Estimated by a model fitted to DFT

Compound & Functional & Remark & Result \\
\hline
AlB₂(10-11) on Cu(110) & ML-estimated r2SCAN+rVV10 & - & ideal work of separation (W_sep) 2.83 J/m^2 \\
NdSb(100) on Al(100) & ML-estimated r2SCAN+rVV10 & - & ideal work of separation (W_sep) 1.18 J/m^2 \\
cubic CdSe(100) on Ba₂ZnN₂(101) & ML-estimated r2SCAN+rVV10 & - & ideal work of separation (W_sep) 0.98 J/m^2 \\
SrCN₂(01-12) on CaTiO₃(001) & ML-estimated r2SCAN+rVV10 & - & ideal work of separation (W_sep) 1.28 J/m^2 \\
Cmcm NaAlF4(010) on Pnma BaI2(101) & ML-estimated r2SCAN+rVV10 & - & ideal work of separation (W_sep) 0.29 J/m^2 \\
Mo₂C(010) on YSi(010) & ML-estimated r2SCAN+rVV10 & - & ideal work of separation (W_sep) 2.77 J/m^2 \\
Zr-terminated aluminium diboride-type ZrB₂(0001)–Ce(111) interface & ML-estimated r2SCAN+rVV10 & this method has passed no lab check, and failed one on pairs that react & separation work 2.96 J/m^2 \\
C49-type ZrSi₂(001)–Ca(001) interface & ML-estimated r2SCAN+rVV10 & this method has passed no lab check, and failed one on pairs that react & separation work 1.62 J/m^2 \\